Rough figures, taken from calculations and perturbed at random

Task: estimate the approximate HSE06 result for yttrium in place of one hafnium atom beside magnesium replacing a hafnium atom in monoclinic HfO2 (P21/c).
Answer: E_C − ε(0/-1) 4.27 eV

Task: estimate the approximate HSE06 result for Zr on the Al site in wurtzite AlN.
Answer: CBM-referenced depth of ε(+1/0) 1.11 eV

Q: What does approximate HSE06 give for a single P vacancy directly beside the O_P substitutional defect in zinc-blende InP (F-43m) (remark: the host may rearrange around O_P–v_P(+2); at or just beyond a band edge in HSE06)?
A: The transition level below conduction band (+4/+2) is 1.33 eV.

Q: What does approximate HSE06 give for F on O's site next to a vacancy of N in Si2N2O (Cmc21) (remark: F_O–v_N(0) can rearrange into a lower defect; F_O–v_N can rearrange into a lower defect)?
A: The distance of the +2/0 level below the conduction band is 4.23 eV.

Task: estimate the approximate HSE06 result for Ga on Ti's site next to interstitial H in rutile TiO2 (remark: sensitive to the host's soft mode).
Answer: 0/-1 level below the conduction band minimum 0.17 eV